{"compound": "Ti₃CN₂", "space_group": "Immm, #71", "method": "ML-DFT (r2SCAN)", "reflectance (650 nm) [%]": 42}
{"compound": "InAuFe₆", "space_group": "Pm-3, #200", "method": "ML-DFT (r2SCAN)", "cohesive energy [eV/atom]": 4.1}
{"compound": "YBa₃P₃", "space_group": "Pnma, #62", "method": "ML-r2SCAN+rVV10", "elastic constant (C12) [GPa]": 25}
{"compound": "VMnAsO₆", "space_group": "P-31c, #163", "method": "ML-r2SCAN+U", "zero point energy [meV/atom]": 74}
{"compound": "AgPt₃Mg₄", "space_group": "R-3m, #166", "method": "ML-DFT (r2SCAN)", "interband ε2 (1 eV)": 23}
{"compound": "SrLa2NiTe5", "space_group": "Cm", "method": "ML-r2SCAN+rVV10 shifted to the HSE06 gap", "refractive index at long wavelengths": 3.1}
{"compound": "TiFe₂Y₃O₉", "space_group": "P6₃mc, #186", "system": "at 300 K", "method": "ML-r2SCAN+U", "lattice thermal conductivity (c) [W/(m K)]": 4}
{"compound": "ordered GeSe₀.₇₅S₀.₂₅", "space_group": "P-1, #2", "system": "Al_{Ge} center", "method": "ML-DD-RSH-CAM", "remark": "further charges may be stable", "transition level below conduction band (+1/0) [eV]": 0.9}
{"compound": "CuMgBa", "space_group": "R-3m, #166", "method": "ML-r2SCAN+rVV10", "reflectance (633 nm) [%]": 65}
{"compound": "BaAgBi2O7", "space_group": "P1", "method": "ML-DFT (r2SCAN)", "mean sound speed [km/s]": 2.2}
{"compound": "Mn₂Fr₂KF₇", "space_group": "I4/mmm, #139", "method": "ML-DFT (r2SCAN)", "distance to the next valence band [eV]": 0.00}
{"compound": "AlAs0.4375Sb0.5625/Hg0.3125Cd0.5625Mg0.125S on Zn0.25Cd0.75Se(001)", "method": "ML-HSE06+SOC", "estimated second layer's gap [eV]": 1.6}
{"compound": "Zn₁₅Mg₂Ba₂", "space_group": "R-3m, #166", "method": "ML-DFT (r2SCAN)", "mean interband ε2 from 800 to 2500 nm": 62}
{"compound": "Ir₆Dy₃Ge₂", "space_group": "Im-3m, #229", "method": "ML-DFT (r2SCAN)", "daylight through a 10 nm film [%]": 17}
{"compound": "BiSn₃Sc₂Pr₃N₃", "space_group": "Pmm2, #25", "method": "ML-DFT (r2SCAN)", "interband ε2 (1 eV)": 14}
{"compound": "Ca₅B₄O₁₀F₂", "space_group": "C2/c, #15", "method": "ML-hybrid DFT (HSE06)", "refractive index": 1.63}
{"compound": "AlIn₂Fe₆", "space_group": "P-31m, #162", "method": "ML-DFT (r2SCAN)", "highest plasma frequency [eV]": 5.2}
{"compound": "Rb3Rh2I9", "space_group": "P63/m", "method": "ML-hybrid DFT (HSE06)", "estimated band gap with spin-orbit coupling [eV]": 1.6}
{"compound": "ZnCrNi₂", "space_group": "P4/mmm, #123", "method": "ML-DFT (r2SCAN)", "reflectance (dip in reflectance) [%]": 53}
{"compound": "AlPtCuTi", "space_group": "F-43m, #216", "method": "ML-DFT (r2SCAN)", "reflectance (650 nm) [%]": 53}
{"compound": "BeCN₂", "space_group": "I4₁22, #98", "method": "ML-DFT (r2SCAN)", "electron polaron binding [meV]": 167}
{"compound": "In₂Au₆Cu", "space_group": "P4₂/mnm, #136", "method": "ML-DFT (r2SCAN)", "rms Fermi velocity [×10⁵ m/s]": 11}
{"compound": "InGaTe₃", "space_group": "Cc, #9", "method": "ML-r2SCAN+rVV10", "distance to the next conduction band [eV]": 0.2}
{"compound": "MoSe₄Br", "space_group": "P-1, #2", "method": "ML-r2SCAN+SOC", "conduction spin splitting coefficient α [eV Å]": 0.000}